Estimates, from a fitted model

# ML-estimated band gap [eV]; ML-estimated static relative permittivity; ML-estimated melting point [K]
Bi1 Cs6 I21 Pd3 | 1.1 9.1 665
Ag4 Ge2 S7 Zn1 | 2.1 9.3 1090
O5 Ti2 (P21, monoclinic) | 3.0 30.6 1671
Tb4Zn2SeBr2O9 | 4.2 10.9 1653
Al0.19Ga0.81P | 2.3 10.8 1700
TeAsI | 1.3 36.8 621
P42/mnm Ti0.04Sn0.96O2 | 3.8 13.6 2161
LiFe4.3Ru0.7O8 | 1.5 18.2 1549
Ba0.85Ca0.15MgBiF (P4/nmm, tetragonal) | 0.8 15.6 1325
RbCuZrS0.03Se2.97 | 0.9 44.0 1301
Cu1 Nb1 P1 S6 | 1.7 9.5 1022
La1 Na1 Se3 | 1.8 16.3 1098
Cs2Sn0.9In0.1I5.93 (Fm-3m, cubic) | 1.2 8.1 720
Sb2Se2.63S0.37 | 1.2 90 824
Hf0.51Ti1.49O4 | 3.3 37.2 2065
Li2CdCoC2O7 | 3.7 8.8 1161
Na0.4K0.6AsSe2 (Cc, monoclinic) | 1.9 12.4 678
AlAs0.02Sb0.98 | 1.6 11.8 1280
PbF0.18Te0.27Se0.35S0.2 | 0.53 159 1083
Hf1 Nd2 Se5 | 0.8 26.2 1850
InH3Br1.5Cl0.5O8 | 5.0 7.1 544
LiMgP0.85V0.15O4 | 4.1 7.5 1433
Hf0.94Zr1.06O4 | 5.2 24.4 2811
K3GdSe0.04Si1.96O7 | 5.6 8.4 1612